# ML estimates for known or invented materials

Compound  Theory  Remark  Electron barrier [eV]
ScAu/InAlAs2 (001)  ML-r²SCAN with HSE06 band edges  this method failed a lab check  0.30
LaPd5/InGaP2 (110)  ML-r²SCAN with HSE06 band edges  this method failed a lab check  0.93